{"formula": "AlMo3O6", "sg": "P-1", "xc": "ML-r2SCAN+U, with HSE06's ε∞", "static k value": 12.0}
{"formula": "Hf2SeS3", "sg": "P-6m2, #187", "xc": "ML-r2SCAN and r2SCAN+rVV10", "static k value": 24.2}
{"formula": "LiMgAlF6", "sg": "P42nm", "xc": "ML-r²SCAN", "static k value": 5.72}
{"formula": "Mo6Hf3BaO30", "sg": "P-1, #2", "xc": "ML-r2SCAN and r2SCAN+rVV10", "static k value": 11.7}
{"formula": "LiReO4", "sg": "I41cd", "xc": "ML-PBEsol+U", "static k value": 5.06}
{"formula": "RuAsS", "sg": "P21, #4", "xc": "ML-r²SCAN", "static k value": 23.3}
{"formula": "MoGaFeO6", "sg": "P312, #149", "xc": "ML-r²SCAN", "static k value": 63.2}
{"formula": "Bi3Ta3As2P12O47", "sg": "P-3m1, #164", "xc": "ML-r2SCANh", "static k value": 13.5}
{"formula": "SnPo2S6", "sg": "C2/m, #12", "xc": "ML-r2SCAN and r2SCAN+rVV10", "static k value": 40.5}
{"formula": "Ni2Fe2O5", "sg": "C2/m", "xc": "ML-r2SCAN+U, with HSE06's ε∞", "static k value": 14.2}
{"formula": "RbMnO4", "sg": "Pnma", "xc": "ML-r²SCAN", "static k value": 5.73}
{"formula": "Hf2B2O7", "sg": "Pnma, #62", "xc": "ML-r²SCAN", "static k value": 13.7}
{"formula": "ZrY2O5", "sg": "P212121, #19", "xc": "ML-r2SCAN+U, with HSE06's ε∞", "static k value": 17.3}
{"formula": "Na3GeNbSi3O12", "sg": "P21, #4", "xc": "ML-HSE06", "static k value": 9.3}
{"formula": "NbOF3", "sg": "P21/c, #14", "xc": "ML-r2SCAN and r2SCAN+rVV10", "static k value": 8.8}
{"formula": "Ag2W5S12", "sg": "P2", "xc": "ML-r2SCAN+U+rVV10 and HSE06", "static k value": 9.3}